Rough figures, taken from calculations and perturbed at random.

The approximate r2SCAN+rVV10 with HSE06 band edges functional places the valence band step from CdZnTe2 to BaAgSb for the hexagonal BaAgSb(10-10)/tetragonal CdZnTe2(100) [zincblende (110)] interface at 1.4 eV.
Density functional theory with approximate r2SCAN+rVV10 with HSE06 band edges puts the conduction band step from MgCO3 to BaHI for P4/nmm BaHI(001) on R-3c MgCO3(10-14) at -1.5 eV.
We consider a hexagonal Ti2InN(0001)/tetragonal TeO2(100) Schottky contact (remark: this method failed a lab check: a barrier's change between two metals on one substrate), for which the approximate r2SCAN+rVV10 with HSE06 band edges ΦBn is 1.92 eV.
The approximate HSE06 data give the 3D migration energy barrier Em for vacancy-mediated sulfur diffusion on the selenium sublattice in zinc-blende ZnSe (charge state 0) as 2.69 eV.
The approximate HSE06+SOC prediction for the change in n-type Schottky barrier height of Ga substituting for Ge in plane 4 (site 3, 2 Ge and 2 Si neighbors) at the a-Ti0.50(Si,Ge)0.50/Si0.5Ge0.5 interface, sample 10 is about 0.6 eV.
For the partition energy ΔE_part (GaAs − Ge) of the GaAs/Ge(001) interface containing Li interstitials (1.55×10¹⁴ per cm²), approximate HSE06 yields about 0.28 eV.
Q: What is the approximate r2SCAN energy of the lowest-lying structure found with net charge +2 and pair distance 5.45 Å, referenced to the closest pair for a tellurium atom occupying a phosphorus lattice site neighboring a tellurium atom occupying a phosphorus lattice site (Te_P–Te_P) in 3C-gallium phosphide? A: about -0.31 eV.
Estimated conduction band step from ZnSe0.4375Te0.5625 to Hg0.4375Zn0.5625Se for ZnSe0.4375Te0.5625/Hg0.4375Zn0.5625Se on InP(001) (approximate HSE06+SOC): -1.0 eV.
For a system consisting of a beryllium atom occupying a gallium lattice site neighboring fluorine in an interstitial position (Be_Ga–F_i) in wurtzite gallium nitride (P63mc) (remark: Be_Ga–F_i can rearrange into a lower defect), the approximate HSE06 E(0/-1) - E_VBM is 1.3 eV.
For the TiO2(101) [I41/amd]/hexagonal BaTiSi3O9(11-20) interface, the conduction band step from BaTiSi3O9 to TiO2 at the approximate r2SCAN+rVV10 with HSE06 band edges level of theory is -0.55 eV.
For the E(+1/0) - E_VBM of an aluminum atom occupying a tin lattice site neighboring a fluorine atom occupying an oxygen lattice site (Al_Sn–F_O) in rutile tin dioxide, approximate HSE06 yields about 0.5 eV.
Method: approximate HSE06; property: pair binding energy (positive if bound) for neutral defects; structure: a sodium atom occupying a magnesium lattice site neighboring a missing oxygen atom (Na_Mg–v_O) in magnesium oxide (MgO) (Fm-3m); value: about 4.1 eV.
According to approximate r2SCAN, the Eb(sol–vac) (attraction positive) for vacancy-mediated gallium diffusion on the copper sublattice in fcc copper equals about 0.24 eV.
Approximate r2SCAN+rVV10 with HSE06 band edges predicts the conduction band step from PbBi2Te4 to GaS for a vertical GaS/PbBi2Te4 heterostructure of monolayers to be about 1.23 eV.
Q: What is the approximate HSE06+SOC conduction band step from In0.5625Al0.4375As0.4375Sb0.5625 to In0.1875Al0.8125As0.4375Sb0.5625 for the junction between In0.5625Al0.4375As0.4375Sb0.5625 and In0.1875Al0.8125As0.4375Sb0.5625 (substrate: InAs(001))? A: about 0.30 eV.
Property: ΦBp; system: a cubic CoSi2(110)/orthorhombic GeSe(001) Schottky contact (remark: this method failed a lab check: a barrier's change between two metals on one substrate); approximate r2SCAN+rVV10 with HSE06 band edges value: 0.85 eV.
Note that the approximate LDA (VASP, on a learned potential's structure) mean segregation energy ΔE_seg per point defect for a Σ13(134) grain boundary in Cu with S in hole 1 is about -0.7 eV.
